| crystal | symmetry | system | functional | energy of formation [eV] |
|---|---|---|---|---|
| Al6Ba5O14 | Cmc2_1, No. 36 | V_O^0, oxygen chemical potential at its upper limit | ML-DFT (r2SCAN) | 6.26 |
| Ca2La2Zn3 | R-3m | neutral La vacancy, La-rich | ML-DFT (r2SCAN) | 1.74 |
| TiB4O2P4 | P-1 | neutral P vacancy, P-rich | ML-DFT (r2SCAN) | 3.49 |
| SnBeAg2Te2Se2 | Fmm2, No. 42 | V_Ag^0, silver chemical potential at its upper limit | ML-r2SCAN+rVV10 | 0.18 |
| columbite calcium metaniobate | - | V_O^0, oxygen chemical potential at its upper limit | ML-DFT (r2SCAN) | 5.89 |
| TiBaSiO5 | C2/c, No. 15 | V_O^0, oxygen chemical potential at its upper limit | ML-DFT (r2SCAN) | 5.28 |
| PdNb31N32 | Pm-3m | neutral N vacancy, N-rich | ML-DFT (r2SCAN) | -0.28 |
| CrV3N | Pm-3m, No. 221 | v_Cr^0, chromium chemical potential at its upper limit | ML-DFT (r2SCAN) | 2.72 |
| Au2TiLu | R-3m, No. 166 | V_Au^0, gold chemical potential at its upper limit | ML-DFT (r2SCAN) | 2.17 |
| TiCu6Si2S9 | Imm2, No. 44 | V_S^0, sulfur chemical potential at its upper limit | ML-DFT (r2SCAN) | 2.85 |
| InNbSO5(SO3) | Pca21 | neutral O vacancy, O-rich | ML-r2SCAN+rVV10 | 2.81 |
| Mn6CuZr2 | P-3m1, No. 164 | V_Zr^0, zirconium chemical potential at its upper limit | ML-DFT (r2SCAN) | 3.51 |
| Zn4Al7YO16 | R3, No. 146 | V_O^0, oxygen chemical potential at its upper limit | ML-DFT (r2SCAN) | 5.73 |
| WBa2O5 | Pnma, No. 62 | V_W^0, tungsten chemical potential at its upper limit | ML-DFT (r2SCAN) | 13.80 |
| VCd2N3 | Cmc2_1, No. 36 | v_N^0, nitrogen chemical potential at its upper limit | ML-DFT (r2SCAN) | 1.64 |
| BaMg(SO4)2 | R-3 | neutral Ba vacancy, Ba-rich | ML-DFT (r2SCAN) | 12.64 |
| BiHo3K4Se8 | R-3m, No. 166 | V_Bi^0, bismuth chemical potential at its upper limit | ML-r2SCAN+rVV10 | 4.55 |
| CeZnTe3 | R-3 | neutral Zn vacancy, Zn-rich | ML-r2SCAN+rVV10 | 1.59 |
| AgZn2InTe4 | I-42m | neutral Ag vacancy, Ag-rich | ML-r2SCAN+rVV10 | 0.60 |
| Cu2CaO3 | Cmmm, No. 65 | V_Cu^0, copper chemical potential at its upper limit | ML-DFT (r2SCAN) | 1.77 |
| GaBi3Te6 | R3m, No. 160 | V_Te^0, tellurium chemical potential at its upper limit | ML-HSE06+D3 | 1.38 |
| Y2Pt4InSn3 | P-4m2 | neutral Pt vacancy, Pt-rich | ML-DFT (r2SCAN) | 1.00 |
| HfBa3S5 | I4/mcm, No. 140 | V_Hf^0, hafnium chemical potential at its upper limit | ML-r2SCAN+rVV10 | 7.10 |
| Y5Si2Au | I4/mcm | neutral Au vacancy, Au-rich | ML-DFT (r2SCAN) | 3.16 |